Approximate values from a learned model for real and hypothetical materials (not first-principles results).

ML-r2SCAN+rVV10 predicts that the Li2O(110)–TiN(001) interface (remark: this method failed a lab check) has an ideal work of separation (W_sep) of 1.0 J m⁻². ML-r2SCAN+rVV10 gives monoclinic Zn2PCl2 (space group C2/m) an effective mass of electrons of 0.4 m_0. an ML model of a learned potential gives amorphous magnesium aluminum silicon oxide (Al/(Mg+Al+Si) = 0.32, Si/(Mg+Al+Si) = 0.24) a density of 2.8 g/cm^3. ML-r2SCAN+rVV10 predicts that orthorhombic WMo2S6 (space group Pnna) has a heat of formation of -1.0 eV/atom. ML-r2SCAN+rVV10 gives the Si-terminated V3Si(111)–CuPd(110) interface (remark: this method failed a lab check) an ideal work of separation (W_sep) of 3.8 J m⁻². ML-r2SCAN+rVV10 gives amorphous Se-Sc-Te (40 at.% Sc and 16 at.% Te, balance Se) (remark: a learned potential made the glass) a density of 4.6 g/cm^3. ML-DFT (r2SCAN) gives orthorhombic Ba2PdMgZn (space group Imm2) a bulk modulus B of 27 GPa. ML-r2SCAN+U predicts that monoclinic CoTi2O2(AsO4)2 (space group P2_1/c) (300 K) has a lattice thermal conductivity κ_pure of isotopically pure material of 5 W/mK.